Neural-network predictions for materials that may not exist.

| Crystal | Symmetry | Case | Method | Remark | Result |
|---|---|---|---|---|---|
| Sr₂Ca₂As₂Se | P1̄, no. 2 | - | ML-r2SCAN+rVV10 | - | rigidity modulus 24.5 GPa |
| Ti₂Fe₄GeSb | P4/mmm, no. 123 | - | ML-r2SCAN+rVV10, quasi-harmonic to first order | - | mean linear thermal expansion coefficient at room temperature from r2SCAN 10.4 ppm/°C |
| Pd3Fe5 | Im-3m | - | ML-DFT-r2SCAN | - | plasma frequency 6.32 eV |
| InAlAs (In content 18.75%)/AlAsP (P content 31.25%) heterostructure grown on GaAs(001) | - | - | ML-HSE06 + spin-orbit coupling | this method failed a lab check | CBO (AlAs₀.₆₈₇₅P₀.₃₁₂₅ − In₀.₁₈₇₅Al₀.₈₁₂₅As) -0.20 eV |
| In₂GaCl₃O₆(100) | P4bm, no. 100 | - | ML-r2SCAN+rVV10 | - | ionisation energy 7.38 eV |
| Rb₃Hf gate on SiO₂ | - | - | ML-DFT-r2SCAN | a learned potential made the glass; this method failed a lab check | effective work function of the metal on the dielectric 2.84 eV |
| GeSi₇ | P4̄3m, no. 215 | Ge-site vanadium, in the growth that favours it most | ML-r2SCAN with HSE06 band edges | further charges may be stable | defect formation energy E^f for a mid-gap Fermi level 2.48 eV |
| Si₀.₇₄Al₀.₂₆O₁.₄₅₄N₀.₂₇₇ glass | - | - | ML-DFT-r2SCAN | a learned potential made the glass | low-frequency dielectric constant 5.37 |
| GeS₂(100) | P2₁/c, no. 14 | - | ML-r2SCAN+rVV10 | - | ionisation energy 6.73 eV |
| ZrCuCo(101) | Pnma, no. 62 | - | ML-DFT-r2SCAN | - | r2SCAN E_ad(H₂O) -0.94 eV |
| PbAl₂O₄ | P2₁, no. 4 | - | ML-DFT-r2SCAN | - | static dielectric constant κ 15.7 |
| Ca₂GaSn₈ | I4/mmm, no. 139 | - | ML-DFT-r2SCAN | - | rigidity modulus 15.0 GPa |
| Bi₃Cd gate on HfO₂ | - | - | ML-DFT-r2SCAN | a learned potential made the glass; this method failed a lab check | effective work function of the metal on the dielectric 4.20 eV |
| YPt₄La₅ | Cm, no. 8 | - | ML-DFT-r2SCAN | - | estimated band gap 0.00 eV |
| Cd₂RuF₈(201̄) | C2/m, no. 12 | from the bulk band edges | ML-DFT-HSE06 | - | ionisation energy 8.87 eV |
| In0.75Al0.1875Ga0.0625Sb/InSb on In0.75Al0.25Sb(110) | - | - | ML-HSE06 + spin-orbit coupling | this method failed a lab check | CBO (InSb − In₀.₇₅Al₀.₁₈₇₅Ga₀.₀₆₂₅Sb) -0.11 eV |
| MnNbF₆ | P1̄, no. 2 | - | ML-r2SCAN+U and HSE06 | - | electronic part of the relative permittivity (ε_el) 2.28 |
| KNbO₃/Sr₀.₅Pb₀.₅HfO₃ heterostructure grown on CaHfO₃(001) | - | - | an ML model of a dielectric-dependent hybrid + spin-orbit coupling | this method failed a lab check | VBO (KNbO₃ − Sr₀.₅Pb₀.₅HfO₃) -0.82 eV |
| Rb₄OsO₄ | C2/m, no. 12 | O-site N | ML-r2SCAN with HSE06 band edges | further charges may be stable | (0/1−) CTL above the VBM 1.82 eV |
| La5YGe4 | P312 | - | ML-DFT-r2SCAN | - | rigidity modulus 28.7 GPa |
| Sr2La2Al2O7Se | Cmmm | - | ML-DFT-r2SCAN | - | electronic contribution to the dielectric constant from r2SCAN 4.47 |
| LiSbTe2 | R-3m | temperature: 300 | ML-r2SCAN+rVV10 | - | isotopically pure average lattice thermal conductivity at room temperature (r2SCAN, BTE) 1.05 W/mK |
| FePt(001) [P4/mmm] covered by Nb₃Ge(110) [Pm3̄n] | - | - | ML-r2SCAN+rVV10 | this method failed a lab check | ideal work of separation 5.09 J m-2 |
| ScFeCo₂(0001) | R3̄m, no. 166 | - | ML-DFT-r2SCAN | - | r2SCAN E_ad(CO) -2.41 eV |
| BaF₃ | R3̄, no. 148 | - | ML-PBEsol+U | without LO-TO splitting | top zone-centre optical mode 393 1/cm |
| Ag₂BeGeO₄ | Cc, no. 9 | - | ML-DFT-r2SCAN | - | formation energy -1.47 eV per atom |
| WCuSi2 | C2/m | - | ML-DFT-r2SCAN | - | formation energy -0.12 eV per atom |
| RuAl(110) on a CeO₂(111) substrate | - | - | ML-r2SCAN+rVV10 with HSE06 band edges | - | E_c − E_F at the interface 0.76 eV |
| Rb₃KS₂ | C2/m, no. 12 | - | ML-DFT-HSE06 | - | estimated band gap 3.08 eV |
| Rh | Fm3̄m, no. 225 | isolated Ga solute atom | ML-DFT-r2SCAN | - | enthalpy of dissolution of the solute from its elemental form -1.23 eV |
| CaAg₄Al₂ | I4/mmm, no. 139 | - | ML-DFT-r2SCAN | - | plasma frequency 5.47 eV |
| β-Al0.75In0.5Ga0.75O3/β-Al1.5In0.5O3 on β-AlIn0.25Ga0.75O3(001) | - | - | an ML model of a dielectric-dependent hybrid + spin-orbit coupling | this method failed a lab check | CBO (β-Al₁.₅In₀.₅O₃ − β-Al₀.₇₅In₀.₅Ga₀.₇₅O₃) 0.79 eV |